## orthorhombic CaSnO₃(001)/monoclinic PbTi₃O₇(001) interface
ML-r²SCAN+rVV10 with HSE06 band edges results
valence band offset E_v(CaSnO₃) − E_v(PbTi₃O₇): -1.3 eV

## Sc₄N₂Po₃ [Pnma, No. 62], at 300 K
ML-r²SCAN+rVV10 results
isotope-pure lattice thermal conductivity (LTC): 2.3 W/m·K